Br₃F₅ (041) surface (Cm); ML-r2SCAN meta-GGA; surface energy 0.09 J/m²
RhGa₂NiS₅ (Pc); ML-r2SCAN+rVV10; predicted band gap 0.12 eV
ZrSe₃ (P2₁/m), vanadium atom occupying a zirconium lattice site; ML-HSE06 hybrid DFT (remark: further charges may be stable); transition level above valence band (+1/0) 0.01 eV
Cs₄Nb₆Si₄SnSe₁₈ (P2₁/c); ML-r2SCAN and r2SCAN+rVV10; static dielectric constant 11.6
amorphous Ti60Fe40 oxide; ML-r2SCAN+rVV10 (remark: a learned potential made the glass); formation energy -2.88 eV/atom
a-Nb-Li-O (cation ratio Nb:Li = 94:6); ML-r2SCAN+rVV10 (remark: a learned potential made the glass); density 4.13 g/cm³
P6₃/mmc tungsten diselenide (0001) covered by Fm3̄m thorium(100); ML-r2SCAN+rVV10 (remark: this method failed a lab check); work of separation 1.04 J/m²
TiRu (P4/nmm), (112) surface; ML-DFT (PBEsol); work function 3.88 eV
C2/m magnesium molybdate (010) covered by P2₁2₁2 Pd₇Se₄(110); ML-r2SCAN+rVV10 (remark: this method failed a lab check); work of separation 0.59 J/m²
Ca₆N₃H₂I (P3̄m1); ML-r2SCAN+rVV10; electron effective mass 1.19 electron masses
SiO₂/HfO₂ (amorphous, oxide dipole layer with La/Sc = 50/50); ML-r2SCAN meta-GGA (remark: a learned potential made the glass; this method failed a lab check; the HfO2 is largely crystalline); threshold shift -0.418 V
Sn₃Ga₃Zn₃Mn₃As₁₁ (P3); ML-r2SCAN+rVV10; hole mass 0.67 m_e
film of a-Ge₂Y₂O₇ on 4H-SiC; ML-r2SCAN with hybrid band edges (remark: a learned potential made the glass; this method failed a lab check); electron barrier 0.22 eV
Fe₄CsSe₄ (001) surface (Amm2), from the bulk band edges; ML-HSE06 hybrid DFT; ionization energy 3.91 eV
Ba₂Si₅N₈ (Pmn2₁), magnesium interstitial defect; an ML model of the study of a defect (r2SCAN, against HSE06's band edges) (remark: further charges may be stable); defect's formation energy in mid-gap, under the growth that favours it 3.37 eV
PtNi₃Fe₄ (Pmma); ML-r2SCAN meta-GGA; plasma frequency 5.52 eV
Mg₈B₅N₁₀H (Imma), boron antisite on the nitrogen site; ML-r2SCAN with HSE06 band edges (remark: further charges may be stable); transition level above valence band (0/-1) 2.89 eV
vanadium disilicide/cadmium telluride (001) stack; ML-r2SCAN with HSE06 band edges (remark: this method failed a lab check); electron barrier 0.42 eV
a-Se-Ge-Sb-Te (19 at.% Ge, 19 at.% Sb and 15 at.% Te, balance Se); an ML model of a learned potential; density 4.83 g/cm³
Ba5Sb2O9(O2) (Pca21); ML-HSE06 with spin-orbit coupling where it matters, over all directions; electron effective mass 0.96 electron masses
SnCdCu₂TeSe₃ (Cm), gold atom occupying a copper lattice site, at the allowed chemical potentials that minimize its formation energy; ML-r2SCAN+rVV10 with HSE06 band edges (remark: further charges may be stable); formation energy with Fermi level in mid gap 0.50 eV
Y₂Na₆Te₃S₃ (101̄) surface (C2); ML-r2SCAN meta-GGA; ionization energy 4.75 eV
Ba₃Ga₆Rb₂Te₁₄ (112̄1) surface (P3̄m1); ML-r2SCAN+rVV10; surface energy 0.38 J/m²
Ca₄Sb₃ (I4̄3d); ML-r2SCAN+rVV10; shear modulus 20.8 GPa
C2/m gallium oxide (100) covered by C2/c Pd₅B₂(111̄); ML-r2SCAN+rVV10 (remark: this method failed a lab check); work of separation 1.05 J/m²
Cmcm CaAg(001) on I-42m Cu2ZnGeSe4(101); ML-r2SCAN+rVV10 with HSE06 band edges (remark: this method failed a lab check); electron barrier 0.04 eV
GdFeO3-type TiTbO₃, oxygen interstitial migration, ion charge: -2, path: the easiest; ML-HSE06 on a learned potential's paths; migration barrier 0.32 eV
Ba4Zr2Ta4O13 (I4/mmm); ML-r2SCAN meta-GGA; predicted band gap 0.00 eV
a-Se-As-S-Ge (17 at.% As, 12 at.% S and 4 at.% Ge, balance Se); ML-r2SCAN+rVV10 (remark: a learned potential made the glass); Young's modulus 12.6 GPa
amorphous tin magnesium tungsten oxide (Sn₀.₅₁Mg₀.₃W₀.₁₉O₁.₈₉); ML-r2SCAN with HSE06's shift (remark: a learned potential made the glass; this method failed a lab check); predicted Tauc gap 3.67 eV
GaAsO₄ (001) surface (P2₁/c); ML-r2SCAN meta-GGA; surface energy 0.95 J/m²
amorphous zinc germanium hafnium indium oxide (Zn₀.₅₅Ge₀.₃₁Hf₀.₀₉In₀.₀₅O₁.₄₂₅); ML-r2SCAN meta-GGA (remark: a learned potential made the glass); static dielectric constant 12.3